Values estimated by a neural network for materials that may not exist (not first-principles results)

[ML-r2SCAN+rVV10] Mg3Nb2N2 in P21/m: absorption cross section per particle volume (C_abs/V) for a small sphere immersed in water, 400 to 700 nm = 17.8 μm²/μm³
[ML-r2SCAN meta-GGA] YAu3Sc4O12 in Im-3, #204: maximum phonon frequency = 697 cm-1
[ML-r2SCAN meta-GGA] Ti4SnC2Al in P-6m2, #187: Im ε_inter at ħω = 1.25 eV = 25.3
[ML-r2SCAN+rVV10] Sr9As2P4 in R-3: second-order elastic constant C11 = 62 GPa
[ML-r2SCAN meta-GGA] YSr2Ca5 in I4/mmm, #139: longitudinal sound velocity = 3.67 km/s
[ML-r2SCAN+rVV10] diyttrium tritelluride in P21/m, #11: atomization energy per atom = 4.87 eV atom⁻¹
[ML-r2SCAN + SOC] K2AgPCl6 in R-3, #148: valence-band spin-splitting constant = 0.0000 eV Å
[ML-r2SCAN shifted to the HSE06 gap] K6RbSiSbO7 in Pnc2, #30: birefringence Δn at long wavelengths = 0.0202